Ga4Sn4RhAu3 [P1]
functional: ML-r²SCAN
predicted energy band gap: 0.0 eV